Q: What does ML-r2SCAN+U+rVV10 give for Cs3Cr2Cl9 [R-3c, no. 167]?
A: The energy separation to the next valence band of the same spin is 0.00 eV.

Q: What does ML-r2SCAN+U give for Ca6Mn8Cd2O21 [P6_3mc, no. 186]?
A: The energy separation to the next valence band of the same spin is 0.00 eV.

Task: estimate the ML-r2SCAN meta-GGA result for SrPu2Sc12Al2O28 [P1].
Answer: energy separation to the next valence band of the same spin 0.10 eV

Q: What does ML-r2SCAN+U give for MgCoTeO6 [P312, no. 149]?
A: The energy separation to the next valence band of the same spin is 0.09 eV.

Q: What does ML-r2SCAN+rVV10 give for KUH2Cl8 [P-1, no. 2]?
A: The energy separation to the next valence band of the same spin is 0.92 eV.

Task: estimate the ML-r2SCAN+U result for V3O4 [C2/c, no. 15].
Answer: energy separation to the next valence band of the same spin 0.02 eV

Q: What does ML-r2SCAN+U give for K3SrFe4O8 [P2_1, no. 4]?
A: The energy separation to the next valence band of the same spin is 0.00 eV.

Q: What does ML-r2SCAN+U give for Na6MnF8 [Fm-3m, no. 225]?
A: The energy separation to the next valence band of the same spin is 0.01 eV.

Task: estimate the ML-r2SCAN+U+rVV10 result for CsBaCe2CoBr11 [P3_2, no. 145].
Answer: energy separation to the next valence band of the same spin 0.03 eV

Task: estimate the ML-r2SCAN+U result for Mg6NiO8 [Fm-3m, no. 225].
Answer: energy separation to the next valence band of the same spin 0.00 eV

Task: estimate the ML-r2SCAN+U result for Ca2MgMn2AgF12 [P222_1, no. 17].
Answer: energy separation to the next valence band of the same spin 0.00 eV

Task: estimate the ML-r2SCAN+U result for CuBO3 [Pnma].
Answer: energy separation to the next valence band of the same spin 0.00 eV